# Neural-network predictions for possibly hypothetical materials (not simulated directly)

ML-DFT-r2SCAN run on tetragonal GeSi₂N₄ [#122] finished: mean electron mass = 0.47 electron masses
ML-r2SCAN+rVV10 run on HfRuI6 [P-31m] finished: mean electron mass = 1.71 electron masses
ML-r2SCAN+rVV10 run on monoclinic SnCu₆Cd₃Ge₂S₁₂ [#14] finished: mean electron mass = 0.155 electron masses
ML-r2SCAN+rVV10 run on monoclinic ordered Na₂Sn₀.₅Ge₀.₅BrCl₃ [#8] finished: mean electron mass = 0.67 electron masses
ML-r2SCAN+rVV10 run on monoclinic InAgAsO₅ [#12] finished: mean electron mass = 5.0 electron masses
ML-r2SCAN+U run on monoclinic SnNiMgBF₁₁ [#4] finished: mean electron mass = 1.81 electron masses
ML-r2SCAN+rVV10 run on NaTlAl2Cl8 [R-3] finished: mean electron mass = 1.09 electron masses
ML-r2SCAN+rVV10 run on monoclinic CsHS [#12] finished: mean electron mass = 0.54 electron masses
ML-r2SCAN+rVV10 run on triclinic MoO₂F₄ [#2] finished: mean electron mass = 14.7 electron masses
ML-DFT-r2SCAN run on orthorhombic B₂AlN₃ [#36] finished: mean electron mass = 0.54 electron masses
ML-DFT-r2SCAN run on tetragonal TcCa₂O₄ [#139] finished: mean electron mass = 0.92 electron masses
ML-DFT-r2SCAN run on orthorhombic ordered ZnTe₀.₈Se₀.₂ [#68] finished: mean electron mass = 0.148 electron masses
ML-r2SCAN+U run on monoclinic Cr₄Zn₂Ti₃Ge₃O₂₂ [#4] finished: mean electron mass = 7.3 electron masses
ML-r2SCAN+rVV10 run on triclinic C₁₆H₁₆CdN₆O₈ [#2] finished: mean electron mass = 10.2 electron masses
ML-DFT-r2SCAN run on triclinic Ag₄Cs₂Se₃F₁₈ [#2] finished: mean electron mass = 3.0 electron masses
ML-DFT-r2SCAN run on tetragonal VZn₄Li₃S₈ [#81] finished: mean electron mass = 3.1 electron masses
ML-DFT-r2SCAN run on monoclinic ordered Rb₀.₅Li₀.₅F [#15] finished: mean electron mass = 0.55 electron masses
ML-r2SCAN+rVV10 run on monoclinic NbBr₄ [#12] finished: mean electron mass = 2.12 electron masses
ML-r2SCAN+U run on trigonal GaGeSbO₆ [#163] finished: mean electron mass = 0.239 electron masses
ML-DFT-r2SCAN run on Ba3ZnSi2O8 [C2/c] finished: mean electron mass = 0.47 electron masses
ML-r2SCAN+rVV10 run on C28H18N6O10Zn2 [P-1] finished: mean electron mass = 7.6 electron masses
ML-r2SCAN+U run on tetragonal Pa₂SrK₂O₇ [#139] finished: mean electron mass = 19.6 electron masses
ML-DFT-r2SCAN run on monoclinic Bi₃O₄F [#5] finished: mean electron mass = 0.72 electron masses
ML-r2SCAN+rVV10 run on triclinic C₁₃H₁₃O₅PW [#2] finished: mean electron mass = 6.9 electron masses
ML-r2SCAN+rVV10 run on monoclinic TlK₂Cs₃I₆ [#12] finished: mean electron mass = 0.70 electron masses
ML-r2SCAN+rVV10 run on monoclinic ordered Bi₂TeSI₁.₂Br₀.₈ [#8] finished: mean electron mass = 0.31 electron masses
ML-r2SCAN+U run on α-Ni₂SiO₄ finished: mean electron mass = 10.7 electron masses
ML-r2SCAN+rVV10 run on orthorhombic AlSr₂SbTe₅ [#36] finished: mean electron mass = 0.37 electron masses
ML-r2SCAN+rVV10 run on orthorhombic ZnSiSe₂ [#62] finished: mean electron mass = 0.46 electron masses
ML-r2SCAN+U+rVV10 run on triclinic Co₂FeRbK₃Br₁₂ [#2] finished: mean electron mass = 14.9 electron masses
ML-r2SCAN+rVV10 run on P2Br3O9F7 [Pmc21] finished: mean electron mass = 5.5 electron masses
ML-r2SCAN+rVV10 run on rhombohedral TbNaS₂ [#166] finished: mean electron mass = 0.53 electron masses